Source of all values: a machine-learned model estimating the named method's output, not calculations or measurements. Some random noise has been added.

For the Cl interstitial at the interface of HfMo2 on Si(001) (remark: an idealized interface), the minimum segregation energy (interface minus semiconductor interior, at the most favourable site) expected from surrogate r2SCAN is about -4.3 eV.
Method: surrogate r2SCAN; property: segregation energy (energy change on moving the dopant from inside the semiconductor to its most stable interface site); structure: the Ru interstitial at the interface of Ge(001) with an overlayer of HfGe2 (remark: an idealized interface); value: -2.8 eV.
At the surrogate r2SCAN+rVV10 level, the relaxed adhesion energy (work per area to split the interface, minimized over which surface keeps the impurity) for Au(111) deposited over Mg at 3/4 monolayer coverage on Ti-ended TiB2(0001) (aluminium diboride structure) (remark: this method has passed no lab check, and failed one on pairs that react) is 3.4 J/m2.
For a single Zn atom replacing Si placed at the Mo (bcc)-on-SiGe(110) interface (remark: an idealized interface), the best-site segregation energy (interface minus semiconductor interior) at the surrogate r2SCAN level of theory is -1.3 eV.
Based on surrogate r2SCAN+rVV10, the relaxed separation work (lower of the values for leaving the impurity on the film or on the substrate) for Mo(110)/TaN-ended Ta2N(10-11) (ε-Fe2N structure) with Cl impurities at 6.3e14 cm⁻² between film and substrate (remark: this method has passed no lab check, and failed one on pairs that react) is estimated at about 0.97 J/m².
